Calculated results with some random noise added

At the approximate HSE06 level, the F–vacancy complex (FO–VY) in bixbyite Y₂O₃ (remark: the host may rearrange around F_O–v_Y(+1)) shows a charge-state transition level (−2/+1) referenced to the VBM of 1.69 eV.